Rough figures, taken from calculations and perturbed at random.

Property: Φ_Bp; system: TaB on top of α-Ga₂O₃(112̄0) (remark: this method failed its lab check); approximate r2SCAN with HSE06 band edges value: 4.5 eV.
Approximate r2SCAN+rVV10 predicts the work of separation for a Ba₃As₁₄(010) (P2₁/c)/BN(110) (F4̄3m) junction to be about 0.12 J/m2.
The 3D migration energy barrier E_m that approximate HSE06 assigns to Ruᵢ migration in zinc-blende ZnTe (charge state 0, unpaired electrons: 2) (remark: The search reached its limit of time before it had tried every likely hop, so a lower path is likelier than usual) is about 0.64 eV.
Turning to a pair made of a La atom occupying a Zr lattice site and a Ta atom occupying a Hf lattice site in monoclinic ordered Hf₀.₅Zr₀.₅O₂ (#7, ordered alloy) (remark: some electrons of La_Zr–Ta_Hf(-4) may be the host's own), the approximate PBE0 (4-/1-) thermodynamic transition level above the valence band edge amounts to 5.63 eV.
With exchange and correlation described by approximate HSE06, the migration energy barrier E_m parallel to the (0 0 1) plane for S migration by the vacancy mechanism in BeO (P63mc, wurtzite, on O's site, paired with a vacancy of O, charge +2) is about 2.66 eV.
Approximate HSE06 puts the 3D migration energy barrier E_m for interstitial vanadium diffusion in zinc-blende GaAs (charge state +2, unpaired electrons: 3) at about 1.32 eV.
Evaluating the migration barrier along [0 1 0] for Beᵢ migration in β-Ga₂O₃ (charge state +2) with approximate HSE06 gives 0.7 eV.
Approximate r2SCAN predicts the (1-/1+) thermodynamic transition level above the valence band edge for interstitial H in zinc-blende CdTe (F-43m) to be about 1.45 eV.
If approximate r2SCAN (Ansatz, unrelaxed) is used for the As-on-Ge defect in atomic layer 2 (site 2, next to 4 Ge atoms) of the Ge/amorphous Ti₀.₅₀Ge₀.₅₀ junction, sample 1, the resulting change in n-type Schottky barrier height is about -0.3 eV.
The approximate r2SCAN+rVV10 with HSE06 band edges number for the CBO (Ga₂AsP relative to Sb₂S₃) of P-4m2 Ga2AsP(100) [zincblende (110)] on Pnma Sb2S3(100) is 1.23 eV.
With the approximate r2SCAN with HSE06 band edges functional, the Φ_Bp for TiCu₂Al on top of 3C-SiC(110) (remark: this method failed its lab check) works out to about 1.68 eV.
The short answer is that the approximate r2SCAN+rVV10 work of separation for a GeTe(100) (Fm3̄m)/MgF₂(100) (P4₂/mnm) junction is 0.0 J/m2.
We consider a substitutional antimony impurity at the a-Ti₀.₃₃(Si,Ge)0.67-on-Si₀.₅Ge₀.₅ contact (sample 4, atomic plane 5, Si site 1, first shell of 1 Ge and 3 Si), for which the approximate r2SCAN (VASP, relaxed, force limit: 0.015, k points: 4, spin orbit: False) change in n-type Schottky barrier height is -0.72 eV.
In approximate r2SCAN, the 3D migration energy barrier E_m associated with Moᵢ migration in anatase TiO₂ (charge state +6) is 2.7 eV.
Result for P6422 TaSi2(10-10) on Pnma CaZrO3(001) (remark: this method failed a lab check: a barrier's change between two metals on one substrate), approximate r2SCAN+rVV10 with HSE06 band edges level, Φ_Bp: 4.49 eV.
The entry for Se in place of Ge at the interface of GaAs on Ge(001) (1.55×10¹⁴ per cm²) records the approximate HSE06 site energy w.r.t. the main interface site (substitutional, bulk-like Ge) as about 0.50 eV.
